A fitted model's guesses for materials that may not exist (not first-principles results)

Calculations on tetragonal RhNi<sub>2</sub>Mo (No. 123) with ML-DFT-r2SCAN yield a modulus of hydrostatic compression of 261 GPa. With ML-DFT-r2SCAN, we obtain for Sr2Nb3Si4 (Pnma) a modulus of hydrostatic compression of 97 GPa.